{"compound": "IrCrCaO6", "space_group": "#102", "method": "ML-r2SCAN meta-GGA", "C11 [GPa]": 204}
{"compound": "Sr3Ir2Ge4", "space_group": "C2/m", "method": "ML-r2SCAN meta-GGA", "C11 [GPa]": 106}
{"compound": "W5CoMn5Ti4La9", "space_group": "#194", "method": "ML-r2SCAN meta-GGA", "C11 [GPa]": 112}
{"compound": "ScZrPd2", "space_group": "Cmcm", "method": "ML-r2SCAN meta-GGA", "C11 [GPa]": 174}
{"compound": "HfThMg2ZrN6", "space_group": "P-1", "method": "ML-r2SCAN meta-GGA", "C11 [GPa]": 290}
{"compound": "C10H24CdCl2O4S2", "space_group": "P-1", "method": "ML-r2SCAN+rVV10", "C11 [GPa]": 22}
{"compound": "Ti2MnSrS6", "space_group": "#137", "method": "ML-r2SCAN+U", "C11 [GPa]": 99}
{"compound": "MgCl2", "space_group": "#58", "method": "ML-r2SCAN+rVV10", "C11 [GPa]": 58}
{"compound": "Ag5Cl2F5", "space_group": "#2", "method": "ML-r2SCAN meta-GGA", "C11 [GPa]": 65}
{"compound": "Rh15Ni5Cu3Al12U", "space_group": "#191", "method": "ML-r2SCAN meta-GGA", "C11 [GPa]": 318}
{"compound": "Pd20Sn13Ga2V2Nb12", "space_group": "#2", "method": "ML-r2SCAN meta-GGA", "C11 [GPa]": 215}
{"compound": "SnIr3", "space_group": "#194", "method": "ML-r2SCAN meta-GGA", "C11 [GPa]": 427}